Neural-network predictions for possibly hypothetical materials (not first-principles results)

With ML-r2SCAN meta-GGA, we obtain for Sn2P2S6 in Pc an electronic permittivity of 6.80.
With ML-r2SCAN meta-GGA, we obtain for BaLaPt2 in P4/mmm a shear modulus of 23.2 GPa.
With ML-r2SCAN meta-GGA, we obtain for Sn2Te2Y7 in Imm2 a formation energy of -0.96 eV per atom.
Calculations on a titanium monosilicide/aluminum nitride (000-1) stack with ML-r²SCAN with HSE06 band edges (remark: this method failed a lab check) yield an electron barrier of 2.15 eV.
Calculations on rhenium(0001) on diamond-structured carbon(110) with ML-r²SCAN+rVV10 with HSE06 band edges yield an electron barrier of 4.21 eV.
Calculations on Sr4P2O(001) [I4/mmm]/ScPtSb(110) [F-43m] with ML-r²SCAN+rVV10 with HSE06 band edges yield a valence offset (film less substrate) of -1.59 eV.
With ML-r2SCAN meta-GGA, we obtain for Al7LaO2Si4 in C2/m a bulk modulus of 91 GPa.
Calculations on Ra6NbZnTc3F30 in P42nm with ML-r2SCAN meta-GGA yield a mean electron effective mass of 43 electron masses.